Note: every value here is a machine-learned estimate of the named method's result; none was calculated or measured. Some random noise has been added.

Note on the Ta2Si (CuAl2 type)/Si(100) interface with the Cr_i defect (remark: an idealized interface): interfacial dopant segregation energy with ML-estimated r²SCAN is about -2.66 eV.
If you need the binding energy of the complex for neutral defects (> 0 is attractive) for a Pd–B defect pair (Pd_Si–B_Si) in 3C-SiC (F-43m), ML-estimated HSE gives about 0.94 eV.
The relaxed interfacial work of separation obtained with ML-estimated r2SCAN+rVV10 for a film of Rh(001) on ZrSiO4(101) with 12.7 Ti atoms per square nanometre at the interface (remark: this method failed a lab check: a work of adhesion's change between two substrates) is 2.5 J/m2.
For a system consisting of Hfᵢ-Mnᵢ in alpha-gallium nitride, the ML-estimated HSE E_bind for neutral defects (positive means attraction) is 1.9 eV.
ML-estimated HSE puts the pairing energy (> 0 is attractive) for neutral defects for the V_La–H_O pair in rhombohedral LaAlO3 at 1.5 eV.
For a system consisting of the complex formed by a calcium dopant on a molybdenum site and a carbon dopant on a molybdenum site (CaMo–CMo) in 2H-molybdenum disulfide (P6_3/mmc, hexagonal), the ML-estimated HSE binding energy (positive if they attract) (between neutral defects) is 1.7 eV.
Here the interface segregation energy for interstitial Cl placed at the Al (fcc)-on-Si(110) interface (remark: an idealized interface) is given by ML-estimated r²SCAN as -3.98 eV.
At the ML-estimated HSE level, the total complex binding energy (summed formation energies of the neutral constituents minus that of the neutral cluster) for a monovacancy with one Te and three As substituted in its first shell in diamond-cubic germanium is 7.3 eV.
Going by ML-estimated r²SCAN, the interface segregation energy for interstitial Al placed at the Ir (fcc)-on-Si(111) interface (remark: an idealized interface) should be -3.2 eV.
ML-estimated r²SCAN | Li at an interstitial site at the interface of TiSi2 on SiGe(110) (remark: an idealized interface) | interfacial dopant segregation energy | -0.9 eV
In ML-estimated r2SCAN+rVV10, the work of separation (relaxed, with the impurity staying on whichever surface gives the lower energy) associated with W(110) bonded to Ta2B(101) with 4.6 F atoms per square nanometre in between (remark: this method has passed no lab check, and failed one on pairs that react) is 2.21 J/m2.
The ML-estimated HSE data give the interstitial trapping energy (energy before capture minus energy after, neutral charge states throughout) for a single C interstitial bound to a complex of one vacancy and three Ge on adjoining lattice sites in Si as 5.3 eV.
With exchange and correlation described by ML-estimated HSE, the E_bind for neutral defects (positive if bound) for an Ag interstitial defect neighboring Zn-site W in cubic zinc sulfide is about 0.7 eV.
The ML-estimated r²SCAN prediction for the relaxed separation energy per unit area of the Mo(110)/polar orthorhombic hafnia-structured ZrO2(210) interface with an amount of P equivalent to 1/3 ML (remark: not checked against measurements) is 0.4 J/m2.
[ML-estimated r²SCAN] The interface segregation energy (lowest-energy interface site minus semiconductor bulk site) for the Au/Si(111) interface with interstitial Sc (remark: an idealized interface) is about -3.2 eV.
The relaxed work of separation (impurity left on the energetically preferred surface) for Bi(0001) in contact with Ta2C(01-12) across an interface containing 1.3e15 atoms/cm² of N (remark: this method has passed no lab check, and failed one on pairs that react), according to ML-estimated r2SCAN+rVV10, is about 0.4 J/m2.
This section concerns a film of Au(111) on RhSi(001) with 0.87 ML of H at the interface (remark: this method has passed no lab check, and failed one on pairs that react), whose relaxed separation work in ML-estimated r2SCAN+rVV10 is 0.9 J/m2.
When interstitial Ta at the interface of ZrGe on Ge(110) (remark: an idealized interface) is treated with ML-estimated r²SCAN, the segregation energy (dopant energy at the best interface site minus that inside the semiconductor) is -3.5 eV.
